La2AuSn (Amm2, orthorhombic) was studied in ML-PBEsol, where its average volume per atom equals 29.1 Å³ per atom.
Within ML-r2SCAN, Al5SnPd9Au8 (R-3m, rhombohedral) is found to have an average volume per atom of 16.0 Å³ per atom.
Within ML-HSE06+D3, SnInO2I (I4mm) is found to have an average volume per atom of 19.5 Å³ per atom.
Sr6AgS5 (P-3m1, trigonal) was studied in ML-PBEsol, where its average volume per atom equals 27.5 Å³ per atom.